Properties predicted by machine learning for materials that may not exist (not calculations):

ML-r²SCAN predicts that NiAgIn (Ima2) has a ħω_p,min of 4.2 eV.